Machine-learning estimates, not calculations

[ML-predicted HSE06] anatase TiO2 in No. 141, substitutional P impurity at the O site neighboring a substitutional Al impurity at the Ti site (P_{O}–Al_{Ti}): binding energy (positive if they attract) (Al_Ti(-1) + P_O(-1) → Al_Ti–P_O(-2)) = 0.06 eV
[surrogate HSE06] tetragonal SrTiO3, substitutional Ga impurity at the Sr site neighboring a substitutional Fe impurity at the Sr site (Ga_{Sr}–Fe_{Sr}): binding energy (positive if they attract) (Fe_Sr(0) + Ga_Sr(+1) → Fe_Sr–Ga_Sr(+1)) = 0.08 eV
[ML-predicted HSE06] C in No. 227, substitutional N atom neighboring a substitutional Hf atom (N_{C}–Hf_{C}): binding energy (positive if they attract) (Hf_C(0) + N_C(-1) → Hf_C–N_C(-1)) = 2.66 eV
[estimated HSE06] low quartz (SiO2), F interstitial defect neighboring a substitutional P impurity at the O site (F_{i}–P_{O}): binding energy (positive if they attract) (P_O(+1) + F_i(0) → P_O–F_i(+1)) = 3.94 eV
[ML-predicted HSE06] β-Ga2O3 in No. 12, substitutional Zr impurity at the Ga site neighboring a substitutional K impurity at the Ga site (Zr_{Ga}–K_{Ga}): binding energy (positive if they attract) (K_Ga(+1) + Zr_Ga(+1) → K_Ga–Zr_Ga(+2)) = -0.02 eV
[estimated HSE06] baddeleyite-type HfO2, substitutional P impurity at the O site neighboring a substitutional N impurity at the O site (P_{O}–N_{O}): binding energy (positive if they attract) (Fermi level at the host's own trapped hole's level) = -3.4 eV
[estimated HSE06] bixbyite In2O3 in No. 206, substitutional S impurity at the O site neighboring a substitutional As impurity at the O site (S_{O}–As_{O}): binding energy (positive if they attract) (As_O(+1) + S_O(0) → As_O–S_O(+1)) = 1.09 eV
[ML-HSE06] diamond cubic Si in Fd-3m, N on Si's site next to interstitial Fe: binding energy (positive if they attract) (N_Si(-1) + Fe_i(0) → N_Si–Fe_i(-1)) = 1.14 eV
[surrogate HSE06] monoclinic ZrO2, Mn interstitial defect neighboring an O antisite on the Zr site (Mn_{i}–O_{Zr}): binding energy (positive if they attract) (O_Zr(-4) + Mn_i(0) → O_Zr–Mn_i(-4)) = 2.35 eV
[estimated HSE06] 4H-SiC, Si antisite on the C site neighboring a substitutional Cu impurity at the C site (Si_{C}–Cu_{C}): binding energy (positive if they attract) (Cu_C(+1) + Si_C(0) → Cu_C–Si_C(+1)) = 1.04 eV
[estimated HSE06] argutite (GeO2), Cu interstitial defect neighboring the O vacancy (Cu_{i}–V_{O}): binding energy (positive if they attract) (v_O(+2) + Cu_i(+2) → v_O–Cu_i(+4)) = -1.05 eV
[ML-estimated HSE06] ceria (CeO2) in Fm-3m, Al on Ce's site next to Fe on Ce's site: binding energy (positive if they attract) (Al_Ce(+1) + Fe_Ce(+1) → Al_Ce–Fe_Ce(+2)) = 0.5 eV
[estimated HSE06] Ge-I, substitutional Zn atom neighboring a substitutional Br atom (Zn_{Ge}–Br_{Ge}): binding energy (positive if they attract) (between neutral defects) = 2.68 eV
[ML-estimated HSE06] c-BN, Cr interstitial defect neighboring a substitutional Be impurity at the B site (Cr_{i}–Be_{B}): binding energy (positive if they attract) (Be_B(-1) + Cr_i(+2) → Be_B–Cr_i(+1)) = 2.22 eV
[ML-HSE06] zinc-blende GaAs, substitutional Sn impurity at the Ga site neighboring a substitutional Cl impurity at the As site (Sn_{Ga}–Cl_{As}): binding energy (positive if they attract) (Cl_As(0) + Sn_Ga(+1) + 2 e⁻ → Cl_As–Sn_Ga(-1)) = 0.69 eV
[estimated HSE06] 2H-AlN, Fe interstitial defect neighboring a substitutional Zn impurity at the Al site (Fe_{i}–Zn_{Al}): binding energy (positive if they attract) (Fermi level at mid-gap) = 0.94 eV
[ML-HSE06] beta-Si3N4 in No. 176, vanadium interstitial defect neighboring a substitutional Ti impurity at the Si site: binding energy (positive if they attract) (Ti_Si(-1) + vanadium_i(+1) → Ti_Si–vanadium_i(0)) = 1.59 eV
[ML-predicted HSE06] wurtzite GaN in P63mc, vacancy of N next to interstitial Ga: binding energy (positive if they attract) (between neutral defects) = 3.39 eV
[ML-estimated HSE06] zinc-blende InP in No. 216, O interstitial defect neighboring a substitutional Mg impurity at the In site (O_{i}–Mg_{In}): binding energy (positive if they attract) (Fermi level at the valence band's top) = 0.32 eV
[surrogate HSE06] B4 ZnO, vanadium interstitial defect neighboring a substitutional Fe impurity at the Zn site: binding energy (positive if they attract) (Fe_Zn(0) + vanadium_i(+2) → Fe_Zn–vanadium_i(+2)) = 0.4 eV
[estimated HSE06] CaF2 in No. 225, F vacancy neighboring a substitutional As impurity at the Ca site (V_{F}–As_{Ca}): binding energy (positive if they attract) (As_Ca(+2) + v_F(+1) → As_Ca–v_F(+3)) = -0.33 eV
[estimated HSE06] InGaZnO4 in No. 10, substitutional Ba impurity at the In site neighboring a substitutional Ag impurity at the Zn site (Ba_{In}–Ag_{Zn}), ordered alloy structure: binding energy (positive if they attract) (Fermi level at the conduction band's bottom) = -0.23 eV
[ML-estimated HSE06] MgO in Fm-3m, Ge on Mg's site next to P on O's site: binding energy (positive if they attract) (Fermi level at the valence band's top) = -2.14 eV